Estimates from a network trained on simulations for possibly hypothetical materials (not first-principles results).

| crystal | symmetry | system | method | result |
|---|---|---|---|---|
| ZnInGaO4 (zinc indium gallium oxide) | No. 63 | neutral oxygen vacancy, O-rich chemical potentials | ML-r²SCAN+U | formation enthalpy 4.29 eV |
| Se impurity in Co at T = 900 K | - | - | ML-r2SCAN meta-GGA | free energy of grain boundary segregation -0.76 eV |